Properties predicted by machine learning for possibly hypothetical materials (not first-principles results)

* Zr6Mn3Pd12S14 (zirconium manganese palladium sulfide) in C2/m: ML-DFT (r2SCAN) incompressibility K 101 GPa
* SrPt2As2 (strontium platinum arsenide) in I4/mmm, neutral vacant Sr site, Sr-rich growth conditions: ML-DFT (r2SCAN) unrelaxed formation energy E_f 3.75 eV
* C12H14CdBr4P2 in Cm: ML-r²SCAN+rVV10 shifted to the HSE06 gap static index of refraction (electronic only) 1.85
* Cu2O3 (copper oxide) in R-3: ML-r²SCAN shifted to the HSE06 gap direct-transition absorption coefficient α(589 nm) 18.7 per μm
* YTeF in R-3m: ML-r²SCAN shifted to the HSE06 gap photovoltaic efficiency limit of a 0.5 μm film from direct optical transitions 10.9 %
* Co25Ga4 intermetallic in I-43m: ML-DFT (r2SCAN) saturation magnetisation μ_0M_s 1.542 T
* SrInAlGe2 (strontium indium aluminum germanide) in I-4m2: ML-DFT (r2SCAN) reflectance at a wavelength of 450 nm 58.0 %
* NbNi4 in I4/m: ML-DFT (r2SCAN) absorption cross section per particle volume (C_abs/V) for a small sphere immersed in water, 400 to 700 nm 8.44 μm²/μm³
* RaCaMgAs2 (radium calcium magnesium arsenide) in Cmc21: ML-r²SCAN+rVV10 and r²SCAN electron-polaron binding energy E_b 23 meV
* Sr3Mg5SiMoO13 in Cc: ML-DFT (r2SCAN) magnetization M 0.000 μ_B/atom
* HgSiSb2 in I-42d: ML-DFT (r2SCAN) second-order elastic constant C44 37.1 GPa
* Ni6Be4Zn3 intermetallic in I4mm: ML-DFT (r2SCAN) reflectance at a wavelength of 633 nm 61.0 %
* Y4CoIr2 intermetallic in R-3m: ML-DFT (r2SCAN) ε_2^inter(3 eV) 9.9
* Li2Nd2PtO6 (lithium neodymium platinum oxide) in C2: ML-hybrid DFT (HSE06) (remark: 4f levels left out) estimated minimum direct band gap 4.05 eV
* Zr2Mn2Sn intermetallic in Cmmm: ML-DFT (r2SCAN) ε_2^inter(1 eV) 33.0
* C14H12I4 in P-1: ML-r²SCAN+rVV10 hole DOS mass m_dh 4.6 mₑ
* Au3Ir2Si4 (gold iridium silicide) in Pmm2: ML-DFT (r2SCAN) visible light transmittance of a 10 nm film 25.6 %
* Y3RhGa3Sn2 in P-62m: ML-DFT (r2SCAN) Young's modulus 122 GPa
* Pb3Ge (lead germanide) in P-4m2: ML-DFT (r2SCAN) specific isochoric heat capacity c_v at T = 298 K 0.143 J/g·K
* La2Zn2Al in C2/m: ML-DFT (r2SCAN) absorption cross section per particle volume (C_abs/V) for a small sphere immersed in water, 700 to 1350 nm 4.76 μm²/μm³
* BaSr3Mn2Pt2O12 in R32: ML-r²SCAN+U T_MFA 68 K
* LaCo2 intermetallic in Fd-3m: ML-DFT (r2SCAN) maximum atomic magnetic moment μ_max 1.56 Bohr magnetons
* Ba6Au5As in Immm: ML-DFT (r2SCAN) Debye temperature θ_D 145 K
* TiNbO4 (titanium niobium oxide) in I41md: ML-PBEsol+U highest polar longitudinal optical phonon frequency 789 cm^-1